# Estimates from a network trained on simulations for real and hypothetical materials

ML-r2SCAN+rVV10 and r2SCAN gives Ga2Se2S [Imm2] a band center of the strongest IR absorption of 313 cm⁻¹.

ML-r2SCAN+rVV10 and r2SCAN gives HfTe2O8 [P-3m1] a band center of the strongest IR absorption of 670 cm⁻¹.